formula, space group, system, functional, remark, result
intermetallic TiIrAu, C2/m, (100) facet, ML-r²SCAN+rVV10, -, work function Φ 4.72 eV
calcium zinc arsenide (Ca2ZnAs2), P3m1, -, ML-r2SCAN meta-GGA, -, ε_elec from r2SCAN 9.6
diamond (111)–CaGe2 interface, -, -, ML-r2SCAN meta-GGA, -, γ_int 3.00 J/m^2
Rh, P63/mmc, dilute Ag solute, ML-r2SCAN meta-GGA, -, heat of solution with respect to the pure elemental solute 1.07 eV
BO3P, P21/c, -, ML-r²SCAN+rVV10, -, mh 2.68 m₀
F4Li2O4SbV, P-1, -, ML-r²SCAN+rVV10, -, shear modulus G 35.4 GPa
As2S3Sc4, P21/m, -, ML-r²SCAN+rVV10, -, ΔHf -1.91 eV atom⁻¹
titanium tungsten oxide (Ti2WO6), P42/mnm, -, ML-optB86b-vdW, -, ΔHf -2.81 eV atom⁻¹
YIr on ZnS(110), -, -, ML-r²SCAN with HSE06 band edges, this method failed a lab check, n-type barrier height 0.99 eV
Na3Tl3MgBr8, R-3m, -, ML-r²SCAN+rVV10, -, ΔHf -1.42 eV atom⁻¹
melt-quenched amorphous zirconium tantalum titanium oxide (Zr0.85Ta0.07Ti0.08O2.035), -, -, ML-r²SCAN+rVV10, a learned potential made the glass, modulus of elasticity in tension 136 GPa
Ge/In0.5Al0.5P heterojunction on GaAs0.625P0.375(001), -, -, ML-HSE06 + SOC, this method failed a lab check, ΔEc (In0.5Al0.5P relative to Ge) -0.03 eV
Ga3Ge4O13Th, Im-3, Th-on-Ge antisite, ML-HSE06 hybrid DFT, further charges may be stable, ε(+/0) − Ev 0.97 eV
SbN2H, P212121, "(001) surface, from the bulk band edges", ML-r2SCAN meta-GGA, -, IP 5.53 eV
NaBi(CO3)2, P21, -, ML-r²SCAN+rVV10, -, predicted band gap Eg 4.44 eV
IrNiO6Sb, P42nm, -, ML-r²SCAN+U, without LO-TO splitting, highest-frequency Γ mode without LO–TO splitting 777 cm⁻¹